Estimates for ideal, clean interfaces

We ran ML-predicted r2SCAN+rVV10 on a film of Co(101̄1) [P6₃/mmc] on Sc₂C(0001) [P3̄m1] and found that its work per unit area to separate the interface into two free surfaces is 3.53 J/m².